At the ML-r2SCAN level, Rh5Mn6 in Immm shows a bulk modulus of 162 GPa.
At the ML-r2SCAN level, Li4OCl2 in I4/mmm shows a bulk modulus of 41.8 GPa.
At the ML-PBEsol level, Y4Si2C in I4/mmm shows a bulk modulus of 80 GPa.
According to ML-r2SCAN+rVV10, Zr3TiBe3ZnO12 in P-1 has a bulk modulus of 200 GPa.
According to ML-r2SCAN+U, LaNi7O12 in Im-3 has a bulk modulus of 208 GPa.
At the ML-r2SCAN level, Ni2SbGe in Pmm2 shows a bulk modulus of 135 GPa.
According to ML-r2SCAN+rVV10, ordered Cd0.75Zn0.25Te in P6_3mc has a bulk modulus of 44.2 GPa.
At the ML-r2SCAN level, Cr2Bi in Fm-3m shows a bulk modulus of 65 GPa.
According to ML-r2SCAN, Y4Al6CuRh in P63/mmc has a bulk modulus of 95 GPa.
At the ML-r2SCAN level, TiMnVBi3 in Cmmm shows a bulk modulus of 37.0 GPa.
At the ML-PBEsol level, TaOsC in P3m1 shows a bulk modulus of 336 GPa.
At the ML-r2SCAN level, YZrO3 in Imm2 shows a bulk modulus of 168 GPa.
According to ML-r2SCAN+rVV10, Y9Sc2In3PtS7 in R-3m has a bulk modulus of 83 GPa.
According to ML-r2SCAN, IrZnTl2 in P4_2/mnm has a bulk modulus of 87 GPa.
At the ML-r2SCAN+rVV10 level, Li4Sm5Pd2F5 in C2/m shows a bulk modulus of 66 GPa.
According to ML-r2SCAN, Ca4Y4FeGeAu6 in P-1 has a bulk modulus of 64 GPa.
According to ML-r2SCAN+rVV10, Tl2Ag2F5 in Imm2 has a bulk modulus of 50.1 GPa.
According to ML-r2SCAN+rVV10, C18H6Ca3O12 in R-3 has a bulk modulus of 36.3 GPa.
At the ML-r2SCAN level, Sc7In7Ni6Ir8Rh7 in Pc shows a bulk modulus of 183 GPa.
At the ML-r2SCAN level, S2N in C2/m shows a bulk modulus of 9.1 GPa.
At the ML-r2SCAN+rVV10 level, SiNSOF5 in Pnma shows a bulk modulus of 18.0 GPa.
At the ML-PBEsol level, BaCr3C4 in R-3m shows a bulk modulus of 181 GPa.
At the ML-r2SCAN+U level, Mn8Sb15O29(PO4) in Pm shows a bulk modulus of 44.3 GPa.
At the ML-r2SCAN+U level, LiRb3Cu4O4 in C2 shows a bulk modulus of 29.6 GPa.